ML SnSe2 supported on Ag(111) by ML-r2SCAN+rVV10 with HSE06 band edges (remark: this method failed a lab check) => Φ_Bn 0.00 eV
monolayer BiOBr on ZrSiTe by ML-r2SCAN+rVV10 with HSE06 band edges (remark: this method failed a lab check) => Φ_Bn 0.04 eV